These calculated values have been blurred a little, so none is exact

monoclinic hafnium oxide, Y_Hf-Ba_Hf associate by approximate HSE06 (remark: Ba_Hf–Y_Hf(-1) has rearranged away from the named sites; the host may rearrange around Ba_Hf–Y_Hf(-1)) -> transition level above valence band (-1/-3) 2.03 eV
α-quartz silica, K_i-Hf_Si associate by approximate HSE06 (remark: the host may rearrange around Hf_Si–K_i(-1)) -> transition level above valence band (+1/-1) 5.98 eV
monoclinic zirconia, Mg_Zr-Al_Zr associate by approximate HSE06 (remark: the host may rearrange around Al_Zr–Mg_Zr(0); the host may rearrange around Al_Zr–Mg_Zr(-1)) -> transition level above valence band (0/-1) 1.38 eV
4H-silicon carbide, complex formed by a vanadium atom occupying a silicon lattice site and a phosphorus atom occupying a silicon lattice site by approximate HSE06 (remark: at or just beyond a band edge in HSE06) -> transition level above valence band (0/-1) 3.44 eV